Machine-learning estimates for known or invented materials (not first-principles results):

We ran ML-r²SCAN on Fe3SbPd2Rh2 (I4/mmm) and found that its reflectance (550 nm) is 57.6 %.
When BaLaMgAl (F-43m) is calculated with ML-r²SCAN, the reflectance (550 nm) is 61.9 %.